Q: What does ML-HSE06 hybrid DFT give for the (010) surface of Sr2ScNbO6 (P21/c) (from the bulk band edges)?
A: The ionization energy is 7.4 eV.

Q: What does ML-HSE06 hybrid DFT give for the (100) BaCuScS3 surface (#63) (from the bulk band edges)?
A: The ionization energy is 4.5 eV.

Task: estimate the ML-r²SCAN+rVV10 result for the (11-1) C16H12N2S4 surface (#2) (from the bulk band edges).
Answer: ionization energy 5.2 eV

Task: estimate the ML-r²SCAN+U+rVV10 result for the (110) Cs3CoI5 surface (#140) (from the bulk band edges).
Answer: ionization energy 5.7 eV

Q: What does ML-r²SCAN+rVV10 give for the (001) C12H24RaS2 surface (#2) (from the bulk band edges)?
A: The ionization energy is 3.9 eV.

Q: What does ML-HSE06 hybrid DFT give for the (010) BaReH9 surface (#63) (from the bulk band edges)?
A: The ionization energy is 7.2 eV.

Q: What does ML-HSE06 hybrid DFT give for the (311) BaSr7SnS9 surface (#12) (from the bulk band edges)?
A: The ionization energy is 4.5 eV.

Q: What does ML-r2SCAN meta-GGA give for the (0001) surface of CoRhS3 (R-3) (from the bulk band edges)?
A: The ionization energy is 5.7 eV.

Q: What does ML-HSE06 hybrid DFT give for the (011) MgBe3Si4O12 surface (#2) (from the bulk band edges)?
A: The ionization energy is 9.4 eV.

Q: What does ML-HSE06 hybrid DFT give for the (130) Ba2CaAs2 surface (#36) (from the bulk band edges)?
A: The ionization energy is 3.3 eV.

Task: estimate the ML-r2SCAN meta-GGA result for the (130) K2LiSb surface (#63) (from the bulk band edges).
Answer: ionization energy 2.8 eV

Task: estimate the ML-HSE06 hybrid DFT result for the (110) ordered Cd0.5Mg0.5Te surface (#122) (from the bulk band edges).
Answer: ionization energy 6.1 eV

Task: estimate the ML-HSE06 hybrid DFT result for the (111) Sr3Ga2P4 surface (#58) (from the bulk band edges).
Answer: ionization energy 3.5 eV

Task: estimate the ML-r2SCAN meta-GGA result for the (102) LiInSnO4 surface (#91) (from the bulk band edges).
Answer: ionization energy 7.0 eV

Q: What does ML-HSE06 hybrid DFT give for the (100) Li2AgCl3 surface (#62) (from the bulk band edges)?
A: The ionization energy is 7.3 eV.

Q: What does ML-r²SCAN+rVV10 give for the (010) surface of Ba2SnS4 (Ama2) (from the bulk band edges)?
A: The ionization energy is 4.7 eV.